Machine-learning estimates:

ML-DFT-r2SCAN run on TiCuBiO4 [P21/c], at 300 K finished: κ_lat without phonon-isotope scattering = 2.25 W/mK
ML-DFT-r2SCAN run on Sc2Tl2V3C4O16 [P-1], (010) surface finished: ionization energy = 4.29 eV
ML-r2SCAN+rVV10 run on (0001) ZnMgP2S6 surface [P-31c] finished: ionization energy = 6.67 eV
ML-DFT-HSE06 run on NaTcSn2Zr12O32 [Fmm2] finished: estimated energy gap = 2.83 eV
ML-r2SCAN+rVV10 with HSE06 band edges run on single-layer MoTe2 in contact with Ti3C2Cl2 (remark: this method failed a lab check) finished: n-type barrier height = 0.88 eV
ML-r2SCAN with hybrid band edges run on amorphous Sr0.7Hf0.3O1.3 on 4H-SiC (remark: a learned potential made the glass; this method failed a lab check) finished: conduction band offset (insulator minus the semiconductor) = -0.20 eV
ML-DFT-r2SCAN run on (100) Ir3Zr2BaSi3 surface [Imm2] finished: electron work function = 3.35 eV
ML-DFT-r2SCAN run on (112) GaNi6Si surface [P4/mmm] finished: H adsorption energy (r2SCAN) = -0.94 eV
ML-r2SCAN+U run on CsFeCr2S8 [P-1] finished: electron band mass = 7.5 m_0
ML-DFT-r2SCAN run on amorphous Sn17.8Mg11.3Si4.5Ga4.2O62.2 (remark: a learned potential made the glass) finished: DC dielectric constant = 12.0
ML-r2SCAN+U run on Co2Mn3GeP6O24 [P1] finished: electron band mass = 1.86 m_0
ML-r2SCAN+rVV10 run on PbRbCsSeS [Pna21] finished: hole effective mass m_p* = 0.91 m_0
an ML model of a dielectric-dependent hybrid + SOC run on junction between PbTiO3 and Sr0.5Pb0.5Hf0.75Sn0.25O3 on BaSn0.5Ge0.5O3(001) (remark: this method failed a lab check) finished: CBO (second layer − the first layer) = 1.57 eV
ML-r2SCAN+rVV10 run on monolayer α-In2Se3 (octahedral In down) on In(001) finished: unrelaxed work of separation W_sep = 0.51 J/m2
ML-DFT-r2SCAN run on ZrNpAgS4 [Imma] finished: bulk modulus K = 69 GPa
ML-r2SCAN+rVV10 run on amorphous Ta19.3Sr9.8P3.6O67.2 (remark: a learned potential made the glass) finished: mass per unit volume = 6.36 g/cc
ML-r2SCAN+rVV10 run on LaYbSe3 [Cmcm], (001) surface finished: electron work function = 5.35 eV
ML-r2SCAN+rVV10 run on Sr2K3CsF8 [Aea2] finished: estimated energy gap = 6.61 eV
ML-DFT-r2SCAN run on Nb3La gate electrode on a-HfO2 (remark: a learned potential made the glass; this method failed a lab check) finished: WF_eff = 3.33 eV
ML-DFT-HSE06 run on Cd3H18Se4I6N8 [P42/m] finished: clamped-ion dielectric permittivity ε(∞) = 3.79
ML-DFT-HSE06 run on LiPa2TaO8 [P2] finished: clamped-ion dielectric permittivity ε(∞) = 4.49
ML-TASK run on ThGa6Te8 [P-3m1] finished: estimated energy gap = 1.32 eV
an ML model of a learned potential run on amorphous Si17.2Al12.6Sr8.4O61.8 finished: density (d) = 2.95 g/cc
ML-DFT-r2SCAN run on HfLuN2 [R-3m], neutral N monovacancy, N-rich finished: ΔE_f = 4.50 eV